Surrogate-model predictions

{"compound": "beta-SiC", "system": "(Nᵢ–Liᵢ) defect complex", "method": "surrogate HSE", "remark": "shallow levels aren't counted", "transition level above valence band (+2/+1) [eV]": 0.36}
{"compound": "polar orthorhombic HfO₂", "space_group": "Pca2₁, orthorhombic", "system": "(Mnᵢ–Ta_Hf) defect complex", "method": "surrogate HSE", "remark": "shallow levels aren't counted", "transition level above valence band (0/-1) [eV]": 4.78}
{"compound": "zinc blende Si₀.₅Ge₀.₅", "system": "(O_Si–B_Ge) defect complex, modeled as an ordered alloy", "method": "ML-estimated HSE", "remark": "shallow levels aren't counted", "transition level above valence band (0/-1) [eV]": 0.75}
{"compound": "AlN", "system": "(Ge_Al–Ba_Al) defect complex", "method": "ML-predicted HSE", "binding energy (positive if they attract) (Ba_Al(-1) + Ge_Al(+1) → Ba_Al–Ge_Al(0)) [eV]": 0.67}
{"compound": "GaAs", "system": "(Ta_Ga–Ca_Ga) defect complex", "method": "ML-estimated HSE", "binding energy (positive if they attract) (Ca_Ga(-1) + Ta_Ga(+1) → Ca_Ga–Ta_Ga(0)) [eV]": 0.36}
{"compound": "β-Si3N4", "space_group": "P63/m", "system": "P on Si's site next to Zr on Si's site", "method": "surrogate HSE", "remark": "shallow levels aren't counted", "transition level below conduction band (+1/-1) [eV]": 2.13}
{"compound": "GaN", "system": "(Niᵢ–Al_Ga) defect complex", "method": "surrogate HSE", "binding energy (positive if they attract) (Al_Ga(0) + Ni_i(+1) → Al_Ga–Ni_i(+1)) [eV]": 0}
{"compound": "tungstenite (WS₂)", "space_group": "P6₃/mmc, hexagonal", "system": "(Te_S–K_W) defect complex", "method": "surrogate HSE", "binding energy (positive if they attract) (K_W(-1) + Te_S(0) → K_W–Te_S(-1)) [eV]": 0.65}
{"compound": "bixbyite In₂O₃", "system": "migration of the tungsten interstitial, net charge +6", "method": "ML-estimated HSE", "migration barrier [eV]": 1.69}
{"compound": "monoclinic ZrO₂", "space_group": "P2₁/c, monoclinic", "system": "(Mn_Zr–F_O) defect complex", "method": "estimated HSE", "binding energy (positive if they attract) (Fermi level at the conduction band's bottom) [eV]": 0.62}
{"compound": "zinc-blende InP", "space_group": "F-43m", "system": "vacancy of P next to interstitial N", "method": "surrogate HSE", "remark": "shallow levels aren't counted", "transition level above valence band (+1/0) [eV]": 0.49}
{"compound": "Ge", "system": "(Ti_Ge–As_Ge) defect complex", "method": "ML-estimated HSE", "binding energy (positive if they attract) (Fermi level at the conduction band's bottom) [eV]": 0.22}